Surrogate-model predictions

Formula, Functional, Remark, Result
R-3m NaN3(01-12) on R3m GeTe(11-20), ML-predicted r2SCAN+rVV10, -, work of separation (WoS) 0.3 J m⁻²
I4/mcm Ta5Si3(110) on R-3c Al2O3(01-12), ML-predicted r2SCAN+rVV10, this method failed a lab check: work of separation, work of separation (WoS) 2.4 J m⁻²
hexagonal ZrB2(10-11) deposited on trirutile MgTa2O6(100), ML-predicted r2SCAN+rVV10, this method failed a lab check: work of separation, work of separation (WoS) 1.6 J m⁻²
cubic TbHg(110) deposited on hexagonal NiSb(10-11), ML-predicted r2SCAN+rVV10, -, work of separation (WoS) 2.6 J m⁻²
Fm-3m YB12(111) on Fd-3m LaMg2(111), ML-predicted r2SCAN+rVV10, -, work of separation (WoS) 4.5 J m⁻²
Im-3m Li(100) on Pnma PdGe(101), ML-predicted r2SCAN+rVV10, -, work of separation (WoS) 2.1 J m⁻²
orthorhombic ScSi(010) deposited on β-Mg2Si(110), ML-predicted r2SCAN+rVV10, this method failed a lab check: work of separation, work of separation (WoS) 1.4 J m⁻²
CsCl-type HoHg(110) deposited on orthorhombic CaAg(111), ML-predicted r2SCAN+rVV10, -, work of separation (WoS) 1.7 J m⁻²
cubic GaSb(110) deposited on monoclinic As2Te3(201), ML-predicted r2SCAN+rVV10, -, work of separation (WoS) 0.3 J m⁻²
fcc Co(100) deposited on antifluorite Ir2P(100), ML-predicted r2SCAN+rVV10, -, work of separation (WoS) 4.8 J m⁻²
Fd-3m YRh2(111) on Fm-3m GdSb(100), ML-predicted r2SCAN+rVV10, -, work of separation (WoS) 2.6 J m⁻²
K(110)/SrMoO3(110), ML-predicted r2SCAN+rVV10, "this method has passed no lab check, and failed one on pairs that react", interfacial cleavage energy 0.6 J m⁻²
P63/mmc ScTe(10-10) on Fm-3m SrF2(111), ML-predicted r2SCAN+rVV10, this method failed a lab check: work of separation, work of separation (WoS) 0.4 J m⁻²
cubic LaPd3(111) deposited on α-Th(111), ML-predicted r2SCAN+rVV10, -, work of separation (WoS) 2.7 J m⁻²
P63/mmc Pt2Si3(10-10) on Fd-3m ZrW2(100), ML-predicted r2SCAN+rVV10, -, work of separation (WoS) 4.8 J m⁻²
orthorhombic LaRh(010) deposited on tetragonal Ba2OTe(001), ML-predicted r2SCAN+rVV10, this method failed a lab check: work of separation, work of separation (WoS) 0.5 J m⁻²